A fitted model's guesses for known or invented materials (not calculations)

When Ti4GeO3 (P63/mmc) is calculated with ML-r2SCAN meta-GGA, the product of resistivity and mean free path is 16.4 ×10⁻¹⁶ Ω m².

When Ni4GaSi7 (I41/a) is calculated with ML-r2SCAN meta-GGA, the product of resistivity and mean free path is 18.1 ×10⁻¹⁶ Ω m².

We ran ML-r2SCAN meta-GGA on Y3Mg3PtCuIn (No. 174) and found that its product of resistivity and mean free path is 15.7 ×10⁻¹⁶ Ω m².

When In4Sn2Bi3 (No. 12) is calculated with ML-r2SCAN+rVV10, the product of resistivity and mean free path is 13.6 ×10⁻¹⁶ Ω m².

When Ba3La2Ta4Zn5Pt6 (No. 8) is calculated with ML-r2SCAN meta-GGA, the product of resistivity and mean free path is 33.2 ×10⁻¹⁶ Ω m².

When ThCu4Ag (No. 216) is calculated with ML-r2SCAN meta-GGA, the product of resistivity and mean free path is 22.5 ×10⁻¹⁶ Ω m².

We ran ML-r2SCAN meta-GGA on NbAl12Zn3 (P4/mmm) and found that its product of resistivity and mean free path is 12.8 ×10⁻¹⁶ Ω m².

When PtInSi2 (P21/c) is calculated with ML-r2SCAN meta-GGA, the product of resistivity and mean free path is 23.3 ×10⁻¹⁶ Ω m².

We ran ML-r2SCAN meta-GGA on Rh4SnAs3 (Imm2) and found that its product of resistivity and mean free path is 23.6 ×10⁻¹⁶ Ω m².

When SrPd2Sb2 (P4/nmm) is calculated with ML-r2SCAN meta-GGA, the product of resistivity and mean free path is 17.9 ×10⁻¹⁶ Ω m².

We ran ML-r2SCAN meta-GGA on Pt3Ga2 (No. 194) and found that its product of resistivity and mean free path is 43.8 ×10⁻¹⁶ Ω m².

When La4Ca3Zn2 (No. 12) is calculated with ML-r2SCAN meta-GGA, the product of resistivity and mean free path is 35.3 ×10⁻¹⁶ Ω m².